Estimated by a model fitted to DFT

CdTe (space group F-43m), B_int with charge -1, zinc-blende
functional: ML-r2SCAN
long-range migration barrier: 0.77 eV

In2O3 (space group Ia-3), molybdenum migration by the interstitial mechanism, bixbyite, charge +3
functional: ML-r2SCAN
migration barrier: 1.77 eV

zinc-blende GaP, Pt interstitial [+1]
functional: ML-predicted r2SCAN
kinetic barrier to long-range diffusion: 0.52 eV

HfO2 (space group P21/c), interstitial ruthenium diffusion, monoclinic, charge +2
functional: estimated r2SCAN
rate-limiting migration barrier: 3.62 eV

zinc-blende AlAs, interstitial Sn atom [+4]
functional: estimated r2SCAN
kinetic barrier to long-range diffusion: 2.22 eV

ZnO, P_O with a neighbouring V_O [-1], wurtzite
functional: ML-predicted HSE06
activation energy for migration: 3.04 eV

cubic boron arsenide (space group F-43m), vanadium diffusing interstitially, zinc-blende, 1+ charge state
functional: estimated r2SCAN meta-GGA
migration barrier: 2.35 eV

GaSb (space group F-43m), Ta_int [+1], zinc-blende
functional: ML-estimated HSE06
migration barrier: 1.4 eV

ZnSe (space group F-43m), W migration by the interstitial mechanism, zinc-blende, charge +3
functional: ML-predicted r2SCAN
activation energy for migration: 1.36 eV

Y3Al5O12 (space group Ia-3d), interstitial Sn diffusion, garnet, charge 0
functional: ML-HSE06
migration barrier: 0.7 eV

rock-salt TiN, Se on N moving with a neighbouring V_N
functional: ML-estimated r2SCAN
migration barrier: 3.81 eV

Si, Sb on Si moving with a neighbouring V_Si in charge state 0, diamond-cubic
functional: ML-r2SCAN
energy barrier for diffusion (excluding formation): 1.3 eV

Ga2O3, Ga-site Ta with an adjacent Ga vacancy [-1], β-phase
functional: surrogate HSE06
kinetic barrier to long-range diffusion: 2.46 eV

SiC (space group P63mc), Ba substituting C and migrating via a C vacancy in the -4 charge state, 4H
functional: estimated r2SCAN
migration energy: 4.27 eV

rhombohedral LiTaO3, S_O-V_O pair [0]
functional: surrogate r2SCAN
migration barrier: 3.54 eV

ZnTe (space group F-43m), migration of interstitial Fe, zinc-blende, charge +1
functional: surrogate HSE06
energy barrier for diffusion (excluding formation): 0.41 eV